Crystal & Space group & Method & Bulk resistivity at room temperature [μΩ-cm] \\
\hline
Zn-Pt compound Zn$_3$Pt & #221 & ML-GGA-PBEsol & 7.4 \\
bismuth silver selenide BiAg$_3$Se$_4$ & #150 & ML-PBEsol + spin-orbit coupling & 101 \\
Mo3Se2S2 & P1 & ML-r²SCAN & 208 \\
Sc-Zr-Sn compound Sc$_3$Zr$_4$Sn$_2$ & #189 & ML-PBEsol + spin-orbit coupling & 119 \\